Rough figures, taken from calculations and perturbed at random

At the approximate HSE06 level, a complex of carbon substituting for silicon and a Sc_Si substitution in 4H-SiC shows a binding energy (positive if they attract) (C_Si(0) + Sc_Si(0) + h⁺ → C_Si–Sc_Si(+1)) of 0.81 eV.
At the approximate HSE06 level, C substituting for O directly beside the Si_Ga substitutional defect in monoclinic Ga2O3 shows a ε(0/-1) − E_V of 3.16 eV.